Estimates for ideal, clean interfaces

[estimated r2SCAN+rVV10] cubic Al(111) grown on cubic NdMg₂(111): interfacial work of separation = 2.1 J m-2
[estimated r2SCAN+rVV10] cubic YAg(111) grown on trigonal Sc₂C(101̄0): interfacial work of separation = 2 J m-2
[estimated r2SCAN+rVV10] Fm-3m ScSb(100) on Fm-3m CaTe(100) (remark: this method failed a lab check: work of separation): interfacial work of separation = 0.4 J m-2
[estimated r2SCAN+rVV10] orthorhombic Nb₅B₆(010) grown on cubic Li(100): interfacial work of separation = 2.1 J m-2
[estimated r2SCAN+rVV10] trigonal TiSe₂(0001) grown on cubic SrN₂O₆(111) (remark: this method failed a lab check: work of separation): interfacial work of separation = 0.2 J m-2
[estimated r2SCAN+rVV10] IrO₂(100)/CoAl(110) interface (remark: this method has passed no lab check, and failed one on pairs that react): interfacial work of separation = 3.7 J m-2
[estimated r2SCAN+rVV10] Cr(110) on Mo-ended Mo3Si(110) (A15 structure) (remark: this method has passed no lab check, and failed one on pairs that react): interfacial work of separation = 4.5 J m-2
[estimated r2SCAN+rVV10] P63/mmc Ti(10-10) on R-3m PtCoO2(0001): interfacial work of separation = 7.8 J m-2
[estimated r2SCAN+rVV10] Fd-3m Si(100) on Cmcm Sr2Ta2O7(010): interfacial work of separation = 0.9 J m-2
[estimated r2SCAN+rVV10] Y₂Si₂O₇(111)/Ce(111) interface (remark: this method failed a lab check: a work of adhesion's change between two substrates): interfacial work of separation = 1.5 J m-2
[estimated r2SCAN+rVV10] P4/mmm FePt(001) on P4/mmm Ba2Nb5O9(001): interfacial work of separation = 1.9 J m-2
[estimated r2SCAN+rVV10] tetragonal NbGa₃(101) grown on hexagonal Ta₅N₆(101̄0): interfacial work of separation = 3.4 J m-2